# ML estimates

## C18H22F8O2S2 (P-1)
ML-r2SCAN + SOC results
valence spin splitting: 0.00 meV

## Ba$_3$K$_2$GeAs$_4$ (Cc, #9)
ML-r2SCAN + SOC results
valence spin splitting: 2.37 meV

## Tl2CdCl8 (C2/m)
ML-r2SCAN + SOC results
valence spin splitting: 0.00 meV

## Sc$_2$BaS$_4$ (Cmcm, #63)
ML-r2SCAN + SOC results
valence spin splitting: 0.00 meV

## IrNa$_4$SbO$_6$ (C2, #5)
ML-r2SCAN + SOC results
valence spin splitting: 39.21 meV

## LiCdAgSeCl2 (P1)
ML-r2SCAN + SOC results
valence spin splitting: 10.34 meV

## CuMgLi$_3$N$_2$ (Imma, #74)
ML-r2SCAN + SOC results
valence spin splitting: 0.00 meV

## TlScO2 (Ima2)
ML-r2SCAN + SOC results
valence spin splitting: 6.49 meV

## AuCd$_6$K$_6$S$_6$O$_4$ (P3$_2$21, #154)
ML-r2SCAN + SOC results
valence spin splitting: 1.40 meV

## C$_8$H$_{20}$NiO$_8$ (P$\bar{1}$, #2)
ML-r2SCAN + SOC results
valence spin splitting: 0.00 meV

## GaBiBa$_2$O$_5$ (Imma, #74)
ML-r2SCAN + SOC results
valence spin splitting: 0.00 meV

## Ba$_2$S$_5$ (P2$_1$2$_1$2$_1$, #19)
ML-r2SCAN + SOC results
valence spin splitting: 3.02 meV